Surrogate-model predictions

We ran ML-predicted r2SCAN+rVV10 on rhombohedral NaErS2 (0001) with a hexagonal Ti2GaC (0001) overlayer (remark: this method failed a lab check: work of separation) and found that its work of separation is 1.5 J/m^2.

We ran ML-predicted r2SCAN+rVV10 on C15 NdPt2 (111) with a L12 CuAu3 (100) overlayer and found that its work of separation is 3.1 J/m^2.

We ran ML-predicted r2SCAN+rVV10 on cubic AlAs (111)B with a hexagonal CdS (0001)A overlayer and found that its work of separation is 1.9 J/m^2.

When cubic TiPtSn (110) with a rhombohedral NdAlO3 (10-14) overlayer is calculated with ML-predicted r2SCAN+rVV10, the work of separation is 1.8 J/m^2.

When Pnnm CaBr2(100) on Fm-3m BaS(100) is calculated with ML-predicted r2SCAN+rVV10, the work of separation is 0.4 J/m^2.

We ran ML-predicted r2SCAN+rVV10 on cubic BaO (100) with a hexagonal Ru (10-11) overlayer (remark: this method failed a lab check: work of separation) and found that its work of separation is 1.1 J/m^2.

When cubic ZrMo2 (110) with a cubic MgAg (110) overlayer is calculated with ML-predicted r2SCAN+rVV10, the work of separation is 2.8 J/m^2.

When antifluorite Rh2P (100) with a TaN (10-11) [P-6m2] overlayer is calculated with ML-predicted r2SCAN+rVV10, the work of separation is 5.3 J/m^2.

We ran ML-predicted r2SCAN+rVV10 on zinc-blende ZnTe (111)A with a MAX-phase Ti2AlN (0001) overlayer (remark: this method failed a lab check: work of separation) and found that its work of separation is 2.3 J/m^2.

We ran ML-predicted r2SCAN+rVV10 on half-Heusler YPtSb (110) with an orthorhombic Bi2S3 (100) overlayer and found that its work of separation is 1 J/m^2.

When trigonal MgBr2 (0001) with a rhombohedral RbDyO2 (10-14) overlayer is calculated with ML-predicted r2SCAN+rVV10, the work of separation is 0.3 J/m^2.

We ran ML-predicted r2SCAN+rVV10 on cubic Ge (110) with a fcc Pd (100) overlayer (remark: this method failed a lab check: work of separation) and found that its work of separation is 3.9 J/m^2.

When P63/mmc Cr2AlC(0001) on P212121 BaGeO3(001) is calculated with ML-predicted r2SCAN+rVV10 (remark: this method failed a lab check: work of separation), the work of separation is 1.1 J/m^2.

When hexagonal AlN (10-10) with a monoclinic Li3TaO4 (001) overlayer is calculated with ML-predicted r2SCAN+rVV10, the work of separation is 1.9 J/m^2.

When rhombohedral MgAl2Se4 (0001) with an orthorhombic YGe3 (001) overlayer is calculated with ML-predicted r2SCAN+rVV10 (remark: this method failed a lab check: work of separation), the work of separation is 0.4 J/m^2.

When cubic LaB6 (111) with a L21 Co2FeAl (110) overlayer is calculated with ML-predicted r2SCAN+rVV10, the work of separation is 2.6 J/m^2.